Estimated by a model fitted to DFT

1. HfSiO4 in I41/amd, substitutional P on the Hf site and Al on the Si sublattice side by side: surrogate HSE06 binding energy with pair and constituents neutral 5.13 eV
2. zinc-blende CdTe, Cl interstitial in the +3 charge state: ML-estimated HSE06 migration barrier 1.01 eV
3. HfZrO4 in Pc, 1NN complex of a vacancy left by a missing O atom with Mn substituting for Zr, an ordered alloy: ML-HSE06 (remark: shallow levels aren't counted) 0/-1 level, VBM-referenced 4 eV
4. zircon, ZrSiO4, Ti on the Si sublattice directly beside I on the O sublattice: surrogate HSE06 binding energy of the +4 complex 1.1 eV
5. AlAs, +2 state of Zn(i), zinc-blende: ML-predicted r2SCAN migration barrier 0.52 eV
6. zinc-blende ZnS, nearest-neighbor pair of the Zn vacancy and Si in place of one Zn atom: surrogate HSE06 energy gain upon Si_Zn(+2) + v_Zn(0) → Si_Zn–v_Zn(+2) 0.6 eV
7. rutile SnO2, complex of the Sn vacancy and one As atom in place of a host O atom at nearest-neighbour separation: ML-HSE06 binding energy when E_F lies at mid-gap 7.05 eV
8. Si2N2O in Cmc21, F interstitial [+1], orthorhombic: ML-r2SCAN diffusion barrier 1.27 eV